Task: estimate the ML-r2SCAN meta-GGA result for Tm3Mg2Nb2B3O16 (Pmn21) (remark: without LO-TO splitting).
Answer: highest zone-center phonon frequency 1163 cm-1

Q: What does ML-r²SCAN, from the Fermi surface give for Ti$_2$Al$_{13}$V$_2$Zn intermetallic (P2/m, #10)?
A: The mean plasma frequency is 2.62 eV.